Estimated by a model fitted to DFT

[ML-hybrid DFT (HSE06)] 4H-SiC in P63mc, F on C's site next to interstitial Ni (remark: shallow levels aren't counted): (2+/+) defect level above the top of the valence band = 1.05 eV
[ML-hybrid DFT (HSE06)] baddeleyite-type hafnium(IV) oxide, N-Al pair (Nᵢ–Al_{Hf}): binding energy for Fermi level at the host's own trapped hole's level (energy released on pairing) = 2.31 eV